Estimates, from a fitted model

Columns: ML-estimated bulk modulus K [GPa]; ML-estimated total thermal conductivity [W/m·K]; ML-estimated average atomic volume [Å³]
TiIn6Se9S2 | 33.3 0.9 26.6
La2Sn2S7 (Fd-3m, cubic) | 72 1.2 23.2
nickel(II) chlorate | 28.1 2.9 13.40
Ga4In2O9 | 182 10 11.24
Ti0.1Ta0.9 | 187 29 18.06
Ca0.36Zn0.64F2 (Fm-3m, cubic) | 78 3.4 12.77
Ni0.96Zn0.04N2O6 (Pa-3, cubic) | 34.7 2.9 11.48
Zr4GaN3 | 200 11 13.94
Ti3O0.129N1.161 | 187 14 12.92
Rb3BaNi3OsF15 | 42.9 1.3 15.12
HfSb3S6 | 32.5 1.1 23.6
SbBi | 37.0 11 33.1
Cd0.88Zr0.12 | 67 30 21.2
Nb0.9139V0.0381B2 | 293 80 8.93
EuDyO3 (Pnma) | 148 3.8 14.19
CsEuFe4P4 | 58 3.4 18.54